* Zr₃Si₂/3C-SiC (110) Schottky junction: ML-r²SCAN with HSE06 band edges (remark: this method failed a lab check) n-SBH 0.5 eV